SnLa<sub>2</sub>P (#166)
functional: ML-r2SCAN+rVV10
interband imaginary permittivity ε″ at 1.5 eV: 12.4

SnAu<sub>2</sub>SrSi (#129)
functional: ML-r2SCAN meta-GGA
localized surface plasmon resonance quality factor −ε<sub>1</sub>/ε<sub>2</sub> at 633 nm: 0.22